Predictions of a model fitted to DFT for possibly hypothetical materials:

Within ML-r2SCAN, Zr₃NiGa₂In₂Al (No. 38) is found to have a K0 of 117 GPa.